Estimates for ideal, clean interfaces

According to estimated r²SCAN+rVV10, the RbAgO(110) [I4/mmm]/GdNbO₄(010) [C2/c] interface has a work of separation of 0.5 J/m^2.
According to estimated r²SCAN+rVV10, the As(0001) [R3̄m]/BaMg₂Bi₂(0001) [P3̄m1] interface (remark: this method failed a lab check: work of separation) has a work of separation of 0.5 J/m^2.
According to estimated r²SCAN+rVV10, the Ti₃B₄(001) [Immm]/K₂Se₃(110) [Cmc2₁] interface (remark: this method failed a lab check: work of separation) has a work of separation of 2.3 J/m^2.
At the estimated r²SCAN+rVV10 level, the TbHg(111) [Pm3̄m]/Ti₂AlC(0001) [P6₃/mmc] interface shows a work of separation of 3 J/m^2.
According to estimated r²SCAN+rVV10, the LaRh₂(110) [Fd3̄m]/Ru₂Si(010) [Pnma] interface has a work of separation of 3.7 J/m^2.
At the estimated r²SCAN+rVV10 level, P6/mmm LaCu2(10-11) on Pnma PdSi(111) shows a work of separation of 2.7 J/m^2.
According to estimated r²SCAN+rVV10, P63/mmc NiAs(10-10) on C2/m TaSb2(20-1) has a work of separation of 1.3 J/m^2.
At the estimated r²SCAN+rVV10 level, Cu(001) on NaTaO3(010) (orthorhombic perovskite structure) (remark: this method failed a lab check: a work of adhesion's change between two substrates) shows a work of separation of 0.7 J/m^2.
According to estimated r²SCAN+rVV10, Fm-3m HfC(100) on P4/mmm CuAu(110) has a work of separation of 2.2 J/m^2.
At the estimated r²SCAN+rVV10 level, P-421c Pd4S(110) on Pnma PtSi(011) shows a work of separation of 3.7 J/m^2.
At the estimated r²SCAN+rVV10 level, the Y₂C(0001) [R3̄m]/ZnO(0001)B [P6₃mc] interface (remark: this method failed a lab check: work of separation) shows a work of separation of 3.4 J/m^2.
At the estimated r²SCAN+rVV10 level, P4/mmm PdHg(110) on Fm-3m Rh2P(111) shows a work of separation of 2.2 J/m^2.
According to estimated r²SCAN+rVV10, Pm-3m YPt3(100) on Pm-3m MgPd(110) has a work of separation of 3.3 J/m^2.
According to estimated r²SCAN+rVV10, the LiO(0001) [P6₃/mmc]/CuInS₂(101) [I4̄2d] interface has a work of separation of 0.5 J/m^2.
According to estimated r²SCAN+rVV10, the Co(101̄1) [P6₃/mmc]/Cu₂CdSnTe₄(101) [I4̄2m] interface (remark: this method failed a lab check: work of separation) has a work of separation of 2.1 J/m^2.
According to estimated r²SCAN+rVV10, the NdSe(100) [Fm3̄m]/PdGe(111) [Pnma] interface has a work of separation of 1.8 J/m^2.
At the estimated r²SCAN+rVV10 level, the NbIr₃(100) [Pm3̄m]/Ti(0001) [P6₃/mmc] interface shows a work of separation of 6.6 J/m^2.
According to estimated r²SCAN+rVV10, the Nb₂C(100) [Pnma]/LaZn₅(112̄1) [P6/mmm] interface has a work of separation of 3.3 J/m^2.
At the estimated r²SCAN+rVV10 level, the BeTe(110) [F4̄3m]/LuVO₄(100) [I4₁/amd] interface shows a work of separation of 0.5 J/m^2.
At the estimated r²SCAN+rVV10 level, the CdO(100) [Fm3̄m]/AgAlTe₂(101) [I4̄2d] interface shows a work of separation of 1.1 J/m^2.
At the estimated r²SCAN+rVV10 level, the Y₃Ge₅(001) [Fdd2]/PdAs₂(110) [Pa3̄] interface shows a work of separation of 1.9 J/m^2.
According to estimated r²SCAN+rVV10, the Ni₃B(001) [Pnma]/GaN(101̄0) [P6₃mc] interface (remark: this method failed a lab check: work of separation) has a work of separation of 3.4 J/m^2.
According to estimated r²SCAN+rVV10, the Pt(100) [Fm3̄m]/AlAs(110) [F4̄3m] interface (remark: this method failed a lab check: work of separation) has a work of separation of 3.4 J/m^2.
According to estimated r²SCAN+rVV10, the In(101) [I4/mmm]/CdCl₂(0001) [R3̄m] interface (remark: this method failed a lab check: work of separation) has a work of separation of 0.2 J/m^2.
At the estimated r²SCAN+rVV10 level, the Hf₅Si₃(101̄0) [P6₃/mcm]/Cs₂PtC₂(101̄0) [P3̄m1] interface (remark: this method failed a lab check: work of separation) shows a work of separation of 0.6 J/m^2.
At the estimated r²SCAN+rVV10 level, the Cu₂CdGeTe₄(001) [I4̄2m]/K₂S(111) [Fm3̄m] interface shows a work of separation of 0.4 J/m^2.
According to estimated r²SCAN+rVV10, the Cr₃C₂(101) [Pnma]/Na(100) [Im3̄m] interface has a work of separation of 1.2 J/m^2.
At the estimated r²SCAN+rVV10 level, the PtIn₂(110) [Fm3̄m]/Ca₃PN(100) [Pm3̄m] interface (remark: this method failed a lab check: work of separation) shows a work of separation of 1.3 J/m^2.
According to estimated r²SCAN+rVV10, the C40-structured TaSi₂(112̄1)–Cu(111) interface (remark: this method has passed no lab check, and failed one on pairs that react) has a work of separation of 3.4 J/m^2.
At the estimated r²SCAN+rVV10 level, Pm-3m TaIr3(110) on I-42d ZnSiAs2(100) (remark: this method failed a lab check: work of separation) shows a work of separation of 2.9 J/m^2.
According to estimated r²SCAN+rVV10, the PrB₆(111) [Pm3̄m]/Al₅C₃N(0001) [P6₃/mmc] interface (remark: this method failed a lab check: work of separation) has a work of separation of 1.2 J/m^2.
According to estimated r²SCAN+rVV10, the orthorhombic perovskite-structured NaTaO₃(120)–TiN(001) interface (remark: this method failed a lab check: a work of adhesion's change between two substrates) has a work of separation of 0.9 J/m^2.